Predictions of a model fitted to DFT for known or invented materials (not first-principles results):

At the ML-r²SCAN level, CeZr2N4 (space group C2/m) shows a shear modulus of elasticity of 92 GPa.

According to ML-r²SCAN, Al9TlAs6Ir3Pd5 (space group Immm) has an estimated energy gap of 0.0 eV.

At the ML-r²SCAN level, HoB2C2 (space group P4/mmm) shows a room-temperature resistivity of 15 μΩ cm.

At the ML-r2SCAN and r2SCAN+rVV10 level, MgZn4Te4S (space group C2) shows an ε_s of 10.

At the ML-r²SCAN level, K2TiCu2Si7As6P6 (space group P-1) shows a ΔE_f of -0.3 eV/atom.

At the ML-r2SCAN+rVV10 level, Rb3Tl2Br5 (space group C2/m) shows an estimated energy gap of 3.7 eV.

According to ML-HSE06 with spin–orbit coupling, the junction between SiGe (Ge content 56.25%) and Si0.8125Ge0.15625Sn0.03125 (substrate: GaAs(001)) (remark: this method failed a lab check) has a valence band step from the second layer to the first layer of 0.2 eV.

At the ML-r2SCAN+rVV10 level, Ag(111) on BaO(001) (rock salt structure) (remark: this method failed a lab check) shows a work of separation W_sep of 0.6 J/m2.

According to ML-HSE06, KAlS4 (space group Pnma) has an estimated energy gap of 3.3 eV.

At the ML model of a dielectric-dependent hybrid with spin–orbit coupling level, the junction between Y0.5Bi0.5InO3 and YSc0.5In0.5O3 (substrate: KTa0.5Sb0.5O3(001)) (remark: this method failed a lab check) shows a conduction band step from the first layer to the second layer of 1.3 eV.

At the ML-r2SCAN+rVV10 level, a (11-26)-oriented Sc2Se2O surface (space group R3m) shows an ionization potential (IP) of 5.6 eV.

At the ML-HSE06 with spin–orbit coupling level, the junction between InAsSb (Sb content 12.5%) and AlAsSb (Sb content 62.5%) (substrate: InAs(110)) (remark: this method failed a lab check) shows a conduction band step from the first layer to the second layer of 1.2 eV.

According to ML-r2SCAN+rVV10, a neutral missing Cl atom in Sr3GeCl2 (space group Immm) (μ_Cl at the Cl-rich limit) has a formation energy E_f of 4.6 eV.

At the ML-r2SCAN with HSE06 band edges level, Pm on Ga's site in Ga7AlO12 (space group P-1) (in the growth that favours it most) (remark: further charges may be stable) shows a defect formation energy at mid-gap of 2.1 eV.

At the ML-r2SCAN with HSE06 band edges level, an ErS contact to β-Ga2O3 (-201) (remark: this method failed a lab check; 4f levels left out) shows an n-type SBH of -0.3 eV.

According to ML-r2SCAN with HSE06 band edges, P at the Si position in BaDy2SiSb4 (space group I-42m) (remark: further charges may be stable; 4f levels left out) has an ε(-/0) − E_v of 0.4 eV.

According to ML-r2SCAN+rVV10, amorphous Ta68Ti32 oxide (remark: a learned potential made the glass) has a modulus of elasticity of 97 GPa.

According to ML-r²SCAN, the (112) surface of FeIn3 (space group P42/mnm) has an electron work function of 4.1 eV.

According to ML-r²SCAN, a (001)-oriented CsGaSnTe4 surface (space group P4/nbm) has a surface energy of 0.1 J/m2.

According to ML-r²SCAN, W3Ta/a-SiO2 (remark: a learned potential made the glass) has an unrelaxed W_sep of 2.1 J/m2.

According to ML-HSE06 with spin–orbit coupling, the junction between GaAsSb (Sb content 56.25%) and InAlAs (In content 18.75%) (substrate: InP(110)) (remark: this method failed a lab check) has a valence band step from the second layer to the first layer of 0.8 eV.

At the ML-RPBE level, the (001) surface of AlGe2Cu (space group P4mm) shows a DFT-RPBE adsorption energy E_ads of O of -0.1 eV.

At the ML-r²SCAN level, Sc3GeCaB4 (space group Cmmm) shows a shear modulus of elasticity of 88 GPa.

At the ML-r2SCAN with HSE06's shift level, Ta0.57Ga0.21Ti0.19Nb0.03O2.195 glass (remark: a learned potential made the glass; this method failed a lab check) shows an estimated E_g (Tauc) of 4.4 eV.